Estimates for ideal, clean interfaces

Q: What does ML-estimated r2SCAN+rVV10 give for P21/m ZrSe3(001) on Pnma CaSnO3(010)?
A: The work of separation is 0.4 J/m².

Q: What does ML-estimated r2SCAN+rVV10 give for the Li(100) [Im3̄m]/Mn₃Ga(001) [I4/mmm] interface?
A: The work of separation is 2 J/m².